Learned estimates of DFT results for possibly hypothetical materials

Q: What does an ML model of a dielectric-dependent hybrid+SOC give for SrZr₀.₇₅Sn₀.₂₅O₃/Ba₀.₅Ca₀.₅Zr₀.₂₅Hf₀.₇₅O₃ (substrate: Sr₀.₅Pb₀.₅Zr₀.₇₅Sn₀.₂₅O₃(001)) (remark: this method failed a lab check)?
A: The hole barrier from the first layer into the second is 0.0 eV.

Q: What does ML-r2SCAN with hybrid band edges give for amorphous Si1O1.45As0.36 on monolayer WSe2 (remark: a learned potential made the glass; this method failed a lab check)?
A: The electron barrier is 1.8 eV.